Crystal	Symmetry	System	Functional	Remark	Defect formation energy at the valence band maximum (q = -1) [eV]
GaBa2GeN	P2_1/m, monoclinic	substitutional oxygen impurity at the germanium site (OGe), under the most favorable growth conditions for the defect	ML-r2SCAN+rVV10 with HSE06 band edges	further charges may be stable	2.43
TlGa3As4	I-42m	Bi on Tl's site, in the growth that favours it most	ML-r2SCAN with HSE06 band edges	further charges may be stable	2.32